We used a machine-learned model to estimate what the named method would give for every value below; these are not calculations or measurements. Some random noise has been added.

This section concerns α-Ge containing the Zr interstitial attached to a dopant-vacancy complex of composition Te2V, whose interstitial detachment energy (cost of moving the added interstitial far from the cluster, all species neutral) in ML-predicted HSE06 is 2.6 eV.
Density functional theory with ML-predicted r²SCAN puts the relaxed interfacial work of separation for TiN(001) in contact with TiO2-terminated cubic perovskite-structured SrTiO3(001) across an interface containing 2.6 atoms/nm² of N (remark: not checked against measurements) at about 0.9 J m⁻².
The table lists the ML-predicted HSE06 binding energy (> 0 is attractive) for neutral pair from neutral constituents for P on Ge's site next to interstitial Cr in zinc-blende SiGe (F-43m, an ordered alloy) as 0.42 eV.
Here the relaxed adhesion energy (work per area to split the interface, minimized over which surface keeps the impurity) for the Pt(001)/fluorite-structured SrF2(111) interface with a sheet density of 7.0e14 Si atoms per cm² (remark: not checked against measurements) is given by ML-predicted r²SCAN as about 0.45 J m⁻².
Question: For the V2H/Si(001) heterointerface hosting Ga on the Si sublattice (remark: an idealized interface), what is the segregation energy (negative when the best interface site is more stable than a site inside the semiconductor) in ML-predicted r²SCAN? Answer: -0.7 eV.
[ML-predicted r2SCAN+rVV10] The separation energy per unit area (after relaxation, impurity kept on the side that minimizes the energy) for the Fe(110)/rock salt-structured CaO(001) interface with 1.3e15 atoms/cm² of C (remark: this method failed a lab check: a work of adhesion's change between two substrates) is about 0.6 J m⁻².
The binding energy (positive if they attract) (between neutral defects) that ML-predicted HSE06 assigns to a Ti–Li defect pair (Ti_B–Li_i) in h-BN (P63/mmc, No. 194) is 1.7 eV.
As for a Ge-on-Al substitution neighboring a La-on-Al substitution in AlN (aluminium nitride), the binding energy (positive if they attract) (between neutral defects) with ML-predicted HSE06 comes out at 0.28 eV.
For Ga on a host lattice site at the La3In/Si(001) interface (remark: an idealized interface), we find the ML-predicted r²SCAN interface segregation energy (lowest-energy interface site minus semiconductor bulk site) to be about -1.7 eV.
